Values estimated by a neural network for known or invented materials:

triclinic B16H12Ag2N8 (space group P-1), neutral H vacancy, H-rich | ML-r2SCAN+rVV10 | defect formation energy 1.8 eV
InAl7N8 (space group Cm), neutral In vacancy, In-rich | ML-r2SCAN | defect formation energy 5.8 eV
Ir(001)/Nb2O5(111) | ML-r2SCAN+rVV10 with HSE06 band edges | n-type Schottky barrier height 0.9 eV
monoclinic Bi2Zn3Te6(1 0 -1) surface (space group C2/m) | ML-r2SCAN+rVV10 | ionization potential 5.1 eV